Estimated by a model fitted to DFT

When a pair made of Ag replacing Ge and Mg replacing Si (AgGe–MgSi) in zinc-blende Si0.5Ge0.5 (long-range-ordered alloy) is calculated with ML-estimated HSE06 hybrid DFT, the E_b (Ag_{Ge}⁰ + Mg_{Si}⁰ ⇌ (Ag_{Ge}–Mg_{Si})⁰, energy released on pairing) is 1.25 eV.
When a pair made of C replacing La and a Fe interstitial (C_{La}–Fe_{i}) in A-La2O3 is calculated with estimated HSE06 hybrid DFT, the E_b (C_{La}⁺ + Fe_{i}⁰ ⇌ (C_{La}–Fe_{i})⁺, energy released on pairing) is 1.6 eV.
When a pair made of Ge on a lattice site and Pt on a lattice site (GeSi–PtSi) in diamond cubic Si is calculated with estimated HSE06 hybrid DFT, the E_b (neutral pair from neutral constituents, energy released on pairing) is 0.1 eV.
When a pair made of W replacing Ga and a Li interstitial (W_{Ga}–Li_{i}) in wurtzite GaN is calculated with ML-estimated HSE06 hybrid DFT, the E_b (neutral pair from neutral constituents, energy released on pairing) is 0.5 eV.